Machine-learning estimates, not calculations

Within ML-r²SCAN+rVV10, MgSe2 (110) covered by cubic tantalum nitride (100) (remark: this method failed a lab check: work of separation) is found to have a separation work of 1.65 J/m².

Within ML-r²SCAN+rVV10, sodium fluoride (100) covered by VNi3 (001) (remark: this method failed a lab check: work of separation) is found to have a separation work of 0.56 J/m².

Within ML-r²SCAN+rVV10, lanthanum vanadate (001) covered by TmAu (110) (remark: this method failed a lab check: work of separation) is found to have a separation work of 1.55 J/m².

Within ML-r²SCAN+rVV10, lanthanum nitride (100) covered by osmium diphosphide (101) is found to have a separation work of 1.73 J/m².

Within ML-r²SCAN+rVV10, C2/m Ta2Te3(20-1) on Fm-3m RbCl(100) (remark: this method failed a lab check: work of separation) is found to have a separation work of 0.22 J/m².

Within ML-r²SCAN+rVV10, tetragonal germanium dioxide (101) covered by CaGeN2 (101) is found to have a separation work of 2.2 J/m².

barium hydride chloride (001) covered by Pd3Sn (100) was studied in ML-r²SCAN+rVV10 (remark: this method failed a lab check: work of separation), where its separation work equals 0.78 J/m².

Gd3GaO6 (110) covered by cubic carbon (100) was studied in ML-r²SCAN+rVV10, where its separation work equals 1.69 J/m².